According to ML-r2SCAN, amorphous Al$_{2}$O$_{3}$ with a crystalline Ti$_{3}$WN$_{4}$ metal gate (remark: a learned potential made the glass) has an unrelaxed work of separation of 1.40 J m-2. According to ML-r2SCAN, amorphous Al$_{2}$O$_{3}$ with a crystalline Zr$_{3}$ScC$_{4}$ metal gate, interfacial oxygen 2 nm⁻² (remark: a learned potential made the glass) has an unrelaxed work of separation of 3.34 J m-2. According to ML-r2SCAN, Re on amorphous HfSiO4 (remark: a learned potential made the glass) has an unrelaxed work of separation of 1.52 J m-2. According to ML-r2SCAN, amorphous ZrO$_{2}$ with a crystalline Pd$_{3}$ZrN$_{4}$ metal gate (remark: a learned potential made the glass) has an unrelaxed work of separation of 1.97 J m-2. According to ML-r2SCAN, amorphous Al$_{2}$O$_{3}$ with an OsPb metal gate (remark: a learned potential made the glass) has an unrelaxed work of separation of 0.22 J m-2. At the ML-r2SCAN level, largely disordered BeHf on amorphous ZrO2 (remark: a learned potential made the glass) shows an unrelaxed work of separation of 4.60 J m-2. At the ML-r2SCAN level, amorphous ZrO$_{2}$ with a crystalline MoAlN$_{2}$ metal gate (remark: a learned potential made the glass) shows an unrelaxed work of separation of 2.81 J m-2. According to ML-r2SCAN, amorphous HfO$_{2}$ with a FeGa metal gate, interfacial oxygen 4.5 nm⁻² (remark: a learned potential made the glass) has an unrelaxed work of separation of 2.36 J m-2. At the ML-r2SCAN level, PdRu on amorphous SiO2 (remark: a learned potential made the glass) shows an unrelaxed work of separation of 0.38 J m-2. At the ML-r2SCAN level, amorphous SiO$_{2}$ with an AlLa metal gate (remark: a learned potential made the glass) shows an unrelaxed work of separation of 2.12 J m-2. At the ML-r2SCAN level, amorphous HfSiO$_{4}$ with an Al$_{3}$Ga metal gate, interfacial oxygen 7 nm⁻² (remark: a learned potential made the glass) shows an unrelaxed work of separation of 2.33 J m-2. At the ML-r2SCAN level, amorphous Al$_{2}$O$_{3}$ with a crystalline Ag$_{3}$Nb metal gate (remark: a learned potential made the glass) shows an unrelaxed work of separation of 1.40 J m-2. According to ML-r2SCAN, amorphous HfO$_{2}$ with a Cr$_{3}$Ba metal gate (remark: a learned potential made the glass) has an unrelaxed work of separation of 2.33 J m-2. According to ML-r2SCAN, amorphous Al$_{2}$O$_{3}$ with an In$_{3}$Mg metal gate (remark: a learned potential made the glass) has an unrelaxed work of separation of 1.02 J m-2. According to ML-r2SCAN, amorphous Al$_{2}$O$_{3}$ with a crystalline Zr$_{3}$Nb metal gate, interfacial oxygen 7 nm⁻² (remark: a learned potential made the glass) has an unrelaxed work of separation of 2.33 J m-2. At the ML-r2SCAN level, largely disordered PtZr on amorphous Al2O3 (remark: a learned potential made the glass) shows an unrelaxed work of separation of 3.63 J m-2. At the ML-r2SCAN level, crystalline W3HfC4 on amorphous ZrO2 with 7 O/nm² between them (remark: a learned potential made the glass) shows an unrelaxed work of separation of 2.92 J m-2. At the ML-r2SCAN level, amorphous HfSiO$_{4}$ with a crystalline Zr$_{3}$Mo metal gate (remark: a learned potential made the glass) shows an unrelaxed work of separation of 2.96 J m-2. According to ML-r2SCAN, amorphous HfO$_{2}$ with a La$_{3}$Ir metal gate (remark: a learned potential made the glass) has an unrelaxed work of separation of 2.89 J m-2. At the ML-r2SCAN level, amorphous ZrO$_{2}$ with a Cr$_{3}$Rh metal gate (remark: a learned potential made the glass) shows an unrelaxed work of separation of 2.91 J m-2. At the ML-r2SCAN level, amorphous HfO$_{2}$ with a crystalline Pt$_{3}$Ir metal gate, interfacial oxygen 2 nm⁻² (remark: a learned potential made the glass) shows an unrelaxed work of separation of 1.81 J m-2. According to ML-r2SCAN, amorphous ZrO$_{2}$ with a crystalline Nb$_{3}$Al metal gate (remark: a learned potential made the glass) has an unrelaxed work of separation of 3.10 J m-2. According to ML-r2SCAN, amorphous SiO$_{2}$ with a Mo$_{3}$Y metal gate (remark: a learned potential made the glass) has an unrelaxed work of separation of 2.40 J m-2. According to ML-r2SCAN, Al3Be on amorphous SiO2 (remark: a learned potential made the glass) has an unrelaxed work of separation of 1.03 J m-2. According to ML-r2SCAN, Fe3Lu on amorphous HfO2 (remark: a learned potential made the glass) has an unrelaxed work of separation of 3.30 J m-2. At the ML-r2SCAN level, CrRh on amorphous HfO2 (remark: a learned potential made the glass) shows an unrelaxed work of separation of 2.42 J m-2. At the ML-r2SCAN level, amorphous ZrO$_{2}$ with a largely disordered AlHf metal gate, interfacial oxygen 2 nm⁻² (remark: a learned potential made the glass) shows an unrelaxed work of separation of 3.76 J m-2. At the ML-r2SCAN level, amorphous Al$_{2}$O$_{3}$ with a crystalline ZrScN$_{2}$ metal gate, interfacial oxygen 4.5 nm⁻² (remark: a learned potential made the glass) shows an unrelaxed work of separation of 4.57 J m-2. At the ML-r2SCAN level, amorphous HfO$_{2}$ with a Hf$_{3}$W metal gate (remark: a learned potential made the glass) shows an unrelaxed work of separation of 3.78 J m-2. According to ML-r2SCAN, amorphous Al$_{2}$O$_{3}$ with a crystalline Zr$_{3}$WN$_{4}$ metal gate (remark: a learned potential made the glass) has an unrelaxed work of separation of 1.18 J m-2. According to ML-r2SCAN, amorphous ZrO$_{2}$ with a Cu$_{3}$Ru metal gate (remark: a learned potential made the glass) has an unrelaxed work of separation of 1.32 J m-2. According to ML-r2SCAN, Nb3Y on amorphous HfSiO4 with 2 O/nm² between them (remark: a learned potential made the glass) has an unrelaxed work of separation of 2.46 J m-2.